Machine-learning estimates, not calculations

cubic lead titanate (100) on tetragonal barium peroxide (001) | ML-estimated r2SCAN+rVV10 | ideal work of separation (W_sep) 1.4 J/m²
Cmcm ScSi(010) on P21/m Ir4Si5(100) | ML-estimated r2SCAN+rVV10 | ideal work of separation (W_sep) 2.49 J/m²
cubic calcium(110) on bct indium(110) | ML-estimated r2SCAN+rVV10 | ideal work of separation (W_sep) 1.8 J/m²
monoclinic CuNbO3(110) on orthorhombic AlInN2(010) [wurtzite (10-10)] | ML-estimated r2SCAN+rVV10 | ideal work of separation (W_sep) 1.5 J/m²
L12 NbRh3(100) on tetragonal AlInP2(100) [zincblende (110)] | ML-estimated r2SCAN+rVV10 (remark: this method failed a lab check: work of separation) | ideal work of separation (W_sep) 3.62 J/m²
cubic ScPt(111) on full-Heusler Co2FeAl(111) | ML-estimated r2SCAN+rVV10 | ideal work of separation (W_sep) 3.5 J/m²
P4132 Ta3Al2C(100) on Fm-3m PbSe(100) | ML-estimated r2SCAN+rVV10 (remark: this method failed a lab check: work of separation) | ideal work of separation (W_sep) 1.75 J/m²
monoclinic molybdenum ditelluride (001) on CrB-type tantalum monoboride (010) | ML-estimated r2SCAN+rVV10 | ideal work of separation (W_sep) 2.23 J/m²
W5Si3-type pentavanadium trisilicide (100) on tetragonal Sr4P2O(001) | ML-estimated r2SCAN+rVV10 (remark: this method failed a lab check: work of separation) | ideal work of separation (W_sep) 2 J/m²
monoclinic Nb2Se3(10-1) on tetragonal InGaP2(112) [zincblende (110)] | ML-estimated r2SCAN+rVV10 (remark: this method failed a lab check: work of separation) | ideal work of separation (W_sep) 0.36 J/m²
orthorhombic titanium monosilicide (001) on tetragonal tin(100) | ML-estimated r2SCAN+rVV10 | ideal work of separation (W_sep) 1.71 J/m²
trigonal tantalum hemicarbide (10-10) on cubic LaPb3(110) | ML-estimated r2SCAN+rVV10 | ideal work of separation (W_sep) 2.92 J/m²
fcc copper(111) on body-centered cubic sodium(111) | ML-estimated r2SCAN+rVV10 | ideal work of separation (W_sep) 1.29 J/m²
rock-salt niobium nitride (100) on t-HfO2(001) | ML-estimated r2SCAN+rVV10 (remark: this method failed a lab check: work of separation) | ideal work of separation (W_sep) 2.08 J/m²
tetragonal manganese aluminum (201) on fcc copper(100) | ML-estimated r2SCAN+rVV10 | ideal work of separation (W_sep) 3.04 J/m²
L12 VRh3(100) on cubic cobalt aluminide (100) | ML-estimated r2SCAN+rVV10 | ideal work of separation (W_sep) 5.52 J/m²
FeSi-type PdGa(100) on tetragonal Ti5Te4(100) | ML-estimated r2SCAN+rVV10 | ideal work of separation (W_sep) 0.89 J/m²
hexagonal LiPd(10-11) on face-centered cubic aluminum(100) | ML-estimated r2SCAN+rVV10 | ideal work of separation (W_sep) 2.76 J/m²
hexagonal zirconium(10-11) on tetragonal InGaSb2(001) [zincblende (100)] | ML-estimated r2SCAN+rVV10 (remark: this method failed a lab check: work of separation) | ideal work of separation (W_sep) 2.49 J/m²
Fm-3m Au(110) on I4/m Ti5Se4(100) | ML-estimated r2SCAN+rVV10 | ideal work of separation (W_sep) 1.59 J/m²
R-3m Sb2Te3(0001) on F-43m BeSe(100) | ML-estimated r2SCAN+rVV10 | ideal work of separation (W_sep) 0.32 J/m²
P6222 NbGe2(0001) on Fm-3m K2Te(111) | ML-estimated r2SCAN+rVV10 (remark: this method failed a lab check: work of separation) | ideal work of separation (W_sep) 0.44 J/m²
cubic PtSn2(111) on cubic mercuric fluoride (110) | ML-estimated r2SCAN+rVV10 (remark: this method failed a lab check: work of separation) | ideal work of separation (W_sep) 1.46 J/m²
orthorhombic RbO(001) on tetragonal Ba2ZnN2(001) | ML-estimated r2SCAN+rVV10 | ideal work of separation (W_sep) 0.38 J/m²
orthorhombic Pd3S(111) on cubic YMg(110) | ML-estimated r2SCAN+rVV10 | ideal work of separation (W_sep) 3.61 J/m²
hexagonal ruthenium(10-11) on tetragonal PdHg(101) | ML-estimated r2SCAN+rVV10 | ideal work of separation (W_sep) 3.33 J/m²
cubic TmAu(110) on chalcopyrite silver gallium telluride (101) | ML-estimated r2SCAN+rVV10 (remark: this method failed a lab check: work of separation) | ideal work of separation (W_sep) 1.55 J/m²
orthorhombic scandium digermanide (001) on orthorhombic palladium monogermanide (011) | ML-estimated r2SCAN+rVV10 | ideal work of separation (W_sep) 1.82 J/m²
lanthanum(111)/lithium fluoride (110) | ML-estimated r2SCAN+rVV10 (remark: this method failed a lab check: a work of adhesion's change between two substrates) | separation work 0.69 J/m²
cubic calcium oxide (100) on tetragonal Sr2ZnN2(110) | ML-estimated r2SCAN+rVV10 | ideal work of separation (W_sep) 0.58 J/m²
monoclinic titanium trisulfide (10-1) on cubic rubidium hexachloroplatinate (110) | ML-estimated r2SCAN+rVV10 | ideal work of separation (W_sep) 0.27 J/m²
hexagonal tungsten carbide (10-11) on rhombohedral NaHoS2(10-11) | ML-estimated r2SCAN+rVV10 (remark: this method failed a lab check: work of separation) | ideal work of separation (W_sep) 1.6 J/m²